Surrogate-model predictions

Task: estimate the ML-estimated r2SCAN+rVV10 result for the cubic TaIr₃(111)/cubic LaSn₃(110) interface.
Answer: work of separation 2.85 J/m²

Q: What does ML-estimated r2SCAN+rVV10 give for molybdenum disilicide-type WSi₂(101) covered by Ti(0001) (remark: this method has passed no lab check, and failed one on pairs that react)?
A: The work of separation is 4.52 J/m².

Q: What does ML-estimated r2SCAN+rVV10 give for Pm-3m ThTe(100) on Pbam Ru5Si3(100)?
A: The work of separation is 5.14 J/m².

Task: estimate the ML-estimated r2SCAN+rVV10 result for the hexagonal Ru(0001)/tetragonal SrWO₄(112) interface (remark: this method failed a lab check: work of separation).
Answer: work of separation 1.01 J/m²